Surrogate-model predictions

| compound | functional | remark | work of separation W_sep [J m⁻²] |
|---|---|---|---|
| P4/nmm ZrS(001) on I41/a BaMoO4(101) | ML-estimated r2SCAN+rVV10 | this method failed a lab check: work of separation | 0.6 |
| interface between Mo(110) and SrHfO₃(001) | ML-estimated r2SCAN+rVV10 | this method failed a lab check: a work of adhesion's change between two substrates | 1.9 |
| R3̄m Ba₃Nb₂O₈(0001) with a Fd3̄m LaRh₂(111) overlayer | ML-estimated r2SCAN+rVV10 | this method failed a lab check: work of separation | 1.1 |
| I4/mmm In(101) on I-42d ZnGeAs2(100) | ML-estimated r2SCAN+rVV10 | this method failed a lab check: work of separation | 1.2 |
| interface between Sn(100) and NaF(110) | ML-estimated r2SCAN+rVV10 | this method failed a lab check: a work of adhesion's change between two substrates | 0.4 |
| P3̄m1 Li₂CeP₂(0001) with a Pm3̄m ErMg(111) overlayer | ML-estimated r2SCAN+rVV10 | this method failed a lab check: work of separation | 1.4 |
| I4̄2m Ag₂ZnSnS₄(001) with a Fm3̄m Cu(110) overlayer | ML-estimated r2SCAN+rVV10 | this method failed a lab check: work of separation | 1.4 |
| interface between In(101) and SrVO₃(110) | ML-estimated r2SCAN+rVV10 | this method has passed no lab check, and failed one on pairs that react | 0.6 |